ML estimates for known or invented materials

When a film of lithium(110) on sodium oxide (111) (antifluorite type) is calculated with ML-r2SCAN+rVV10 (remark: this method failed a lab check), the W_sep is 0.4 J/m2. We ran ML-r2SCAN on KNd2VWO9 [P1] and found that its lattice contribution to the thermal conductivity at 300 K (directional average, single isotope per element, r2SCAN + BTE) is 1.9 W m-1 K-1. We ran ML-HSE06 on C18H21O6P [P1] and found that its estimated bandgap energy is 4.6 eV. When PoTe15O48 [R-3] is calculated with ML-HSE06, the ΔHf is -0.8 eV per atom. When In0.0625Al0.25Ga0.6875N/Al0.875Ga0.125N on In0.125Al0.875N(0001) is calculated with ML-HSE06 with spin–orbit coupling (remark: this method failed a lab check), the conduction band offset (Al0.875Ga0.125N relative to In0.0625Al0.25Ga0.6875N) is 1.1 eV. We ran an ML model of a dielectric-dependent hybrid with spin–orbit coupling on the β-AlxIn1−xGaO3 (x = 0.5)–β-Ga2O3 heterointerface on β-AlGaO3(001) (remark: this method failed a lab check) and found that its conduction band offset (β-Ga2O3 relative to β-Al0.5In0.5GaO3) is 0.1 eV. We ran ML-HSE06 on the (010) KFeS2 surface [Immm] (from the bulk band edges) and found that its valence band maximum below the vacuum level is 5.8 eV. We ran ML-r2SCAN+rVV10 on the (101) surface of Ga2SeS4 [I4/m] and found that its surface energy per unit area is 0.5 J/m2. We ran ML-PBEsol on RuAuSb [F-43m] and found that its ρ(300 K) is 28 micro-ohm cm. We ran ML-HSE06 on BaSbO3 [P2/c] and found that its high-frequency dielectric constant is 5.1. When Ca2Al5Au [Cmcm] is calculated with ML-r2SCAN, the ωp is 3.6 eV. We ran ML-r2SCAN+rVV10 on SiV6Te3Se5 [Cmmm] and found that its compression modulus is 61 GPa.